Estimates, from a fitted model

Each compound, then its ML-estimated fundamental gap [electron-volts]
MoO1.32S1.68: 1.86
CaY2S3.2Se0.8: 2.82
Li0.85Na0.15VCuO4 (Imma): 2.13
Na1.9Li0.1CsSb (Fm-3m, cubic): 0.85
KCuGd3O6: 2.13
LiLu3PbS6: 2.15
PAgSe2: 1.89
GaInAg2O4: 2.25
Pr4Eu3S9: 1.61
Li4SnTe4: 1.39
Al0.1Cd0.9Sb0.05Te0.95: 1.48
Al0.25Ga0.75Sb: 0.97
LuGa2.4In0.6Se6: 2.16
Li6AsIO5: 5.03
Ba8H32OY6: 2.95
Sr2.25Ca0.75N2: 1.44
K3Sb0.99P0.01: 1.08
Li2Ga2SiS6 (Cc, monoclinic): 4.05
Pt0.9118Zn0.0582Se2: 0.94
Bi0.6Sm0.4VO4: 2.59
ZnGeTe4SSb2: 0.79
N3Co10Cl3O13: 2.77
B0.99O0.01: 1.93
RbSmSnSe4: 1.89
Na2Zn0.8Cd0.2Ge2Se6: 2.36
OsAl1.96Pt0.04: 0.60
Rb3In3As4O16: 3.76
Eu2FeOsO6: 0.78
GeH5CBr3N2: 2.98
CuIn0.86Al0.14Se2: 1.15
RbTmCdSe3 (Cmcm, orthorhombic): 2.49
Zn2NO6: 4.30